Neural-network predictions (not first-principles results).

[ML-r²SCAN and r²SCAN+rVV10] AgGdNdKS2O2 (R3): high-frequency relative permittivity = 5.06
[ML-HSE06] SrAg2F8 (I-4): high-frequency relative permittivity = 2.55
[ML-r²SCAN] ZrMg6S8 (Fm-3m): high-frequency relative permittivity = 5.40
[ML-HSE06] BiSbSe3 (Cmc21): high-frequency relative permittivity = 15.1
[ML-HSE06] Ag2TeO3 (Cc): high-frequency relative permittivity = 4.47
[ML-r²SCAN] NbLaO4 (P21/c): high-frequency relative permittivity = 4.84
[ML-HSE06] Co3P4O14 (P21/c): high-frequency relative permittivity = 4.55
[ML-HSE06] Ac2AsN (P4/m): high-frequency relative permittivity = 9.1
[ML-HSE06] BiK18P5 (Cm): high-frequency relative permittivity = 5.60
[ML-r²SCAN and r²SCAN+rVV10] Cu4LuCsP2S9 (P-1): high-frequency relative permittivity = 5.92
[ML-HSE06] Sc2LaSr2SbO9 (P-1): high-frequency relative permittivity = 3.90
[ML-HSE06] Au2SrSiSe4 (I222): high-frequency relative permittivity = 6.65
[ML-r²SCAN] ZnNaH3 (C2/c): r2SCAN-calculated ε_inf = 3.22
[ML-r²SCAN] Ga3Al8LuAs4P8 (Fd-3): r2SCAN-calculated ε_inf = 9.2
[ML-r²SCAN+U and HSE06] CrMgSrF7 (P21/c): high-frequency relative permittivity = 2.19
[ML-HSE06] Hg5In16Cd9Se38 (Cmc21): high-frequency relative permittivity = 6.92
[ML-r²SCAN+U+rVV10 and HSE06] NiP2F12 (P-1): high-frequency relative permittivity = 2.00
[ML-HSEsol] MgCa2P2 (Cmc21): high-frequency relative permittivity = 6.93
[ML-HSE06] Sn3Sr5Sb2O16 (I-42m): high-frequency relative permittivity = 3.73
[ML-HSE06] MgBeSe2O8 (P-4): high-frequency relative permittivity = 2.35
[ML-HSEsol] ZnBeP4 (C2): high-frequency relative permittivity = 8.7
[ML-HSE06] pyrochlore Ta2Hg2O7: high-frequency relative permittivity = 5.49
[ML-r²SCAN and r²SCAN+rVV10] Mn5Sn5Po2Te8 (C2/c): high-frequency relative permittivity = 20.1
[ML-r²SCAN+U and HSE06] Zr2CuO5 (C2/c): high-frequency relative permittivity = 4.44